Estimates, from a fitted model

For each compound: ML-estimated E_g [eV]; ML-estimated elastic modulus [GPa]; ML-estimated highest phonon frequency [cm⁻¹]; ML-estimated thermal conductivity λ [W/m·K]
BaTiV<sub>2</sub>O<sub>8</sub> | 2.48 90 969 2.29
titanium(III) sulfide | 0.26 120 385 2.61
RbInCu<sub>2</sub>Se<sub>5</sub>O<sub>14</sub> | 2.83 50 866 1.69
CaP<sub>2</sub>S<sub>6</sub> | 3.15 34 607 2.20
Tm<sub>2</sub>HfSe<sub>5</sub> | 0.89 90 231 1.20
MgZn<sub>2</sub>HgS<sub>4</sub> | 2.74 65 382 1.60
cubic Cu<sub>10</sub>Zn<sub>2</sub>As<sub>4</sub>S<sub>13</sub> (I-43m) | 1.65 73 398 1.05
ErLiSe<sub>2</sub> | 2.83 69 242 2.33
Ce0.79Eu0.21O1.925 | 2.98 200 545 6.0
Bi<sub>3</sub>BWO<sub>9</sub> | 2.97 90 1218 1.22
InFeSe | 0.57 68 249 1.97
Na<sub>0.33</sub>V<sub>1.8</sub>Co<sub>0.2</sub>O<sub>5</sub> | 1.64 80 1010 1.97
AsNa2Sc2Se6Tl | 1.40 51 293 0.72
cubic K<sub>2</sub>NaInCl<sub>6</sub> (Fm-3m) | 4.53 26 310 1.02
ZnPtTe<sub>0.25</sub>Se<sub>0.75</sub>O<sub>6</sub> | 2.61 150 755 4.42
BaNaMn<sub>2</sub>AlSe<sub>5</sub> | 2.39 45 352 0.89
HgCSeO<sub>3</sub>F<sub>3</sub> | 4.24 22 1423 0.87
GeSe<sub>6</sub>Tl<sub>8</sub> | 0.94 23 218 0.339
RbNdZnSe<sub>3</sub> | 2.48 41 226 1.03
Cs2Ge3Sb2O10 | 3.99 55 900 1.34
Ca<sub>0.94</sub>Sr<sub>0.06</sub>FeSeO | 1.79 75 576 2.78
AsO<sub>2</sub>F | 4.76 55 1001 5.9
cubic Al<sub>0.03</sub>Ga<sub>0.97</sub>P (F-43m) | 2.29 130 397 41.0
SrMgZrSe4 | 1.83 60 293 1.04